Compound  Space group  Method  Surface formation energy [J/m²]
(111) Al$_{16}$Na$_{7}$Zr$_{6}$ surface  #225  ML-GGA-PBEsol  0.88
(041) Pt$_{3}$Ba$_{2}$ surface  #64  ML-r²SCAN  0.75
(100) In$_{2}$Ga$_{3}$ZnAs$_{6}$ surface  #115  ML-r²SCAN  0.63
(100) Sn$_{2}$Mn$_{4}$Ti$_{2}$Ca$_{8}$Se$_{11}$O$_{11}$ surface  #4  ML-r²SCAN  0.60